Machine-learning estimates, not calculations

{"formula": "Au(001) on Ga2O3(11−20) (corundum structure)", "xc": "surrogate r²SCAN+rVV10", "remark": "this method failed a lab check: a work of adhesion's change between two substrates", "ideal work of separation [J/m²]": 0.88}
{"formula": "orthorhombic PtGe2(101) grown on cubic CuI(110)", "xc": "surrogate r²SCAN+rVV10", "remark": "this method failed a lab check: work of separation", "ideal work of separation [J/m²]": 0.72}
{"formula": "CuAu(101) deposited on CuAl2-structured Ta2Si(101)", "xc": "surrogate r²SCAN+rVV10", "remark": "this method has passed no lab check, and failed one on pairs that react", "ideal work of separation [J/m²]": 3.3}
{"formula": "α-Ga(111) grown on cuprite Cu2O(110)", "xc": "surrogate r²SCAN+rVV10", "remark": "this method failed a lab check: work of separation", "ideal work of separation [J/m²]": 1.98}
{"formula": "hexagonal Ru(0001) grown on monoclinic Pt6Si5(001)", "xc": "surrogate r²SCAN+rVV10", "ideal work of separation [J/m²]": 4.51}
{"formula": "body-centered cubic Na(111) grown on rhombohedral As(0001)", "xc": "surrogate r²SCAN+rVV10", "ideal work of separation [J/m²]": 0.65}
{"formula": "tetragonal TiAl3(112) grown on cubic Cu3Au(100)", "xc": "surrogate r²SCAN+rVV10", "ideal work of separation [J/m²]": 3.67}
{"formula": "hexagonal NdGa2(0001) grown on cubic NiAl(110)", "xc": "surrogate r²SCAN+rVV10", "ideal work of separation [J/m²]": 2.72}